Estimated by a model fitted to DFT

Formula  Symmetry  System  Functional  Remark  Result
HfO₂ (hafnium oxide)  Pca2₁  B(Hf)-Zr(Hf) pair  ML-hybrid DFT (HSE06)  shallow levels aren't counted  (-/2-) level relative to the valence band maximum 5.3 eV
4H-silicon carbide  -  Nᵢ diffusion, q=-3  ML-predicted DFT (r2SCAN)  -  migration barrier 2.47 eV
GaN (gallium nitride)  -  Zn(Ga)-Kᵢ pair  estimated hybrid DFT (HSE06)  -  binding energy (> 0 is attractive) for neutral defects 3.58 eV